Surrogate-model predictions

surrogate HSE06 run on hexagonal lanthanum sesquioxide [P-3m1], chlorine–lithium defect pair (Cl_O–Li_La) (remark: shallow levels aren't counted) finished: (+/-) charge transition level above the VBM = 1.26 eV
ML-predicted HSE06 run on CaF2 [Fm-3m], Sc on Ca's site next to Zr on Ca's site finished: binding energy (n-type limit, EF = Ec, positive means attraction) = 0.39 eV
surrogate r²SCAN run on carborundum (SiC) [P6₃mc], iodine interstitial migration, 4H, q=+3 finished: migration barrier = 2.85 eV
surrogate HSE06 run on hafnium zirconate (HfZrO₄) [Pc], rhenium–sulfur defect pair (Re_Hf–S_O), compositionally ordered alloy finished: binding energy (Re_Hf³⁺ + S_O⁴⁺ → (Re_Hf–S_O)⁷⁺, positive means attraction) = -1.1 eV
ML-predicted HSE06 run on aluminium nitride (AlN), chlorine–titanium defect pair (Cl_N–Ti_Al) finished: binding energy (p-type limit, EF = Ev, positive means attraction) = -1.12 eV
estimated HSE06 run on C-type scandium sesquioxide, iron–lithium defect pair (Feᵢ–Liᵢ) (remark: shallow levels aren't counted) finished: (+/-) charge transition level below the CBM = 0.41 eV
ML-predicted HSE06 run on cadmium(II) telluride (CdTe), iodine–tungsten defect pair (I_Te–W_Cd) (remark: shallow levels aren't counted) finished: (+/0) charge transition level above the VBM = 1.5 eV
ML-HSE06 run on gallium mononitride (GaN), cadmium–nitrogen defect pair (Cd_Ga–Nᵢ) finished: binding energy (Cd_Ga⁻ + Nᵢ⁰ → (Cd_Ga–Nᵢ)⁻, positive means attraction) = 0.18 eV
estimated HSE06 run on yttrium(III) fluoride (YF₃) [Pnma], tungsten interstitial migration, orthorhombic, q=+6 finished: migration barrier = 2.68 eV
ML-HSE06 run on gallium monoarsenide (GaAs), rhenium–rhenium defect pair (Re_Ga–Re_Ga) (remark: shallow levels aren't counted) finished: (+/0) charge transition level above the VBM = 0.61 eV
estimated HSE06 run on tetragonal strontium titanium trioxide [I4/mcm], arsenic–scandium defect pair (As_Ti–Sc_Sr) finished: binding energy (n-type limit, EF = Ec, positive means attraction) = 0.02 eV
ML-predicted HSE06 run on cubic ZnS, B on Zn's site next to interstitial Co (remark: shallow levels aren't counted) finished: (2+/0) charge transition level above the VBM = 2.4 eV
ML-estimated HSE06 run on α-beryllium monoxide, nitrogen–tellurium defect pair (N_O–Te_O) finished: binding energy (N_O⁻ + Te_O²⁻ → (N_O–Te_O)³⁻, positive means attraction) = -0.58 eV
estimated r²SCAN run on cobalt disilicide (CoSi₂) [Fm-3m], diffusion of the As_Co-Va_Co complex, fluorite-type finished: migration barrier = 2.84 eV
estimated HSE06 run on m-zirconium(IV) oxide, hafnium–chromium defect pair (Hf_Zr–Crᵢ) finished: binding energy (Hf_Zr⁰ + Crᵢ⁻ → (Hf_Zr–Crᵢ)⁻, positive means attraction) = 0.07 eV
ML-predicted HSE06 run on elemental silicon (Si), lithium–manganese defect pair (Liᵢ–Mnᵢ) (remark: shallow levels aren't counted) finished: (2+/+) charge transition level above the VBM = 0.62 eV
ML-predicted HSE06 run on α-quartz silicon(IV) oxide [P3₂21], iron–tin defect pair (Fe_Si–Sn_Si) finished: binding energy (Fe_Si⁻ + Sn_Si⁻ → (Fe_Si–Sn_Si)²⁻, positive means attraction) = -0.75 eV
estimated HSE06 run on m-hafnium(IV) oxide, lanthanum–oxygen defect pair (La_Hf–Oᵢ) finished: binding energy (La_Hf⁰ + Oᵢ²⁺ → (La_Hf–Oᵢ)²⁺, positive means attraction) = 0.96 eV
ML-estimated HSE06 run on rhombohedral LaAlO3 [R-3c], Be on Al's site next to P on La's site finished: binding energy (Be_Al⁻ + P_La⁰ → (Be_Al–P_La)⁻, positive means attraction) = 0.34 eV
ML-predicted HSE06 run on monoclinic gallium sesquioxide, silver–nickel defect pair (Ag_Ga–Niᵢ) finished: binding energy (neutral defects, positive means attraction) = 4.72 eV
surrogate HSE06 run on 2H-tungsten(IV) selenide, rhenium–zinc defect pair (Re_W–Zn_W) (remark: shallow levels aren't counted) finished: (2-/3-) charge transition level above the VBM = 1.09 eV
ML-HSE06 run on BAs [F-43m], Ru migration by the interstitial mechanism, zinc-blende, charge +2 finished: migration barrier = 2.6 eV
ML-estimated HSE06 run on carbon (C) [Fd-3m], oxygen–ruthenium defect pair (O_C–Ru_C) finished: binding energy (neutral defects, positive means attraction) = 5.22 eV
estimated HSE06 run on hexagonal boron nitride, boron–sodium defect pair (Bᵢ–Naᵢ) (remark: shallow levels aren't counted) finished: (-/2-) charge transition level above the VBM = 5.54 eV
estimated HSE06 run on alpha-aluminum(III) oxide [R-3c], cadmium–magnesium defect pair (Cd_Al–Mg_Al) (remark: shallow levels aren't counted) finished: (0/-) charge transition level above the VBM = 0.94 eV
estimated r²SCAN run on aluminium arsenide (AlAs), molybdenum interstitial migration, q=+3 finished: migration barrier = 1.82 eV
ML-r²SCAN run on zinc telluride (ZnTe), diffusion of the Re_Zn-Va_Zn complex, q=-1 finished: migration barrier = 1.6 eV
ML-estimated HSE06 run on disilicon dinitride oxide (Si₂N₂O) [Cmc2₁], lanthanum–hydrogen defect pair (La_Si–Hᵢ) finished: binding energy (La_Si⁻ + Hᵢ⁺ → (La_Si–Hᵢ)⁰, positive means attraction) = 1.94 eV
surrogate HSE06 run on indium gallium zinc oxide (InGaZnO₄) [P2/m], selenium–oxygen defect pair (Se_O–Oᵢ), compositionally ordered alloy finished: binding energy (Se_O³⁺ + Oᵢ⁺ → (Se_O–Oᵢ)⁴⁺, positive means attraction) = 0.88 eV
ML-HSE06 run on wurtzite ZnO [P63mc], Be on Zn's site next to interstitial Li finished: binding energy (EF = Ev + Eg/2, positive means attraction) = 0.21 eV
ML-predicted HSE06 run on gallium monophosphide (GaP), sulfur interstitial migration, q=0 finished: migration barrier = 1.06 eV
estimated HSE06 run on zinc-blende InP [F-43m], Re on In's site next to S on P's site (remark: shallow levels aren't counted) finished: (3+/2+) charge transition level above the VBM = 0.05 eV